# ML estimates for materials that may not exist (not calculations)

ML-r²SCAN run on Tb contact to β-Ga2O3 (100) finished: specific interfacial energy = -6.83 J/m^2
ML-r²SCAN run on Nb6C5O(112) surface (C2/m) finished: surface energy σ = 1.66 J/m^2
ML-r2SCAN+rVV10, without spin-orbit coupling, over all directions run on Sr2Ga2GeP2N8 (Pmn21) finished: electron effective mass m* = 0.43 m_0
ML-HSE run on Si29Se71 glass (remark: a learned potential made the glass) finished: estimated bandgap without tail states = 2.92 eV
ML-HSE run on Sr2RhPdN (P4/mmm) finished: estimated energy band gap = 0.00 eV
ML-r2SCAN with HSE06 band edges run on Mg5Ga2 on 6H-SiC(000-1) (remark: this method failed a lab check) finished: n-type Schottky barrier height = 0.95 eV
ML-r²SCAN run on MgZr3Ag6Hg2S12(113) surface (P1) finished: valence band maximum below the vacuum level = 5.87 eV
ML-r2SCAN+rVV10 run on amorphous Zr61Te39 oxide (remark: a learned potential made the glass) finished: energy of formation ΔEf = -2.64 eV per atom
ML-r²SCAN run on Mg5NiAg4 (Pmmm) finished: shear modulus G = 30.4 GPa
ML-HSE run on SrLaAlO4 (Pca21), La vacancy (remark: further charges may be stable) finished: (0/+1) donor level above the valence band = 0.81 eV
ML-r²SCAN run on Sc2CdN (Pmmn) finished: plasma energy = 3.02 eV
an ML model of a learned potential run on amorphous Si37Sr28Sc18Al17 oxide finished: ρ = 3.34 g/cm3
ML-r2SCAN+U+rVV10 run on LiCaBr4 (P2/m) finished: formation enthalpy = -1.61 eV per atom
ML-r2SCAN+rVV10 run on amorphous Zn76Al24 oxide (remark: a learned potential made the glass) finished: energy of formation ΔEf = -2.00 eV per atom
ML-r²SCAN run on Ba8Cu3Ni8Rh (P4/mmm) finished: estimated energy band gap = 0.00 eV
ML-HSE run on ZrSi2O6(100) surface (C2/c), from the bulk band edges finished: valence band maximum below the vacuum level = 9.49 eV